Surrogate-model predictions for possibly hypothetical materials.

| Crystal | Space group | Theory | Remark | Result |
|---|---|---|---|---|
| crystalline HfNbC$_{2}$ on an a-Al$_{2}$O$_{3}$ substrate, with 7 O/nm² at the interface | - | ML-r2SCAN | a learned potential made the glass; this method failed a lab check | WF_eff 4.23 eV |
| MgGeN$_{2}$(010)/Lu$_{2}$O$_{3}$(110) junction | - | ML-r²SCAN+rVV10 with HSE06 band edges | - | ΔE$_{v}$ (MgGeN$_{2}$ relative to Lu$_{2}$O$_{3}$) 1.09 eV |
| AlAs/In0.5Al0.25Ga0.25P on In0.5Al0.5P(001) | - | ML-HSE06+SOC | this method failed a lab check | ΔE$_{c}$ (In$_{0.5}$Al$_{0.25}$Ga$_{0.25}$P relative to AlAs) 0.15 eV |
| YOs12 | Fm-3m | ML-r2SCAN | without LO-TO splitting | ω$_{max}$(Γ) 248 cm⁻¹ |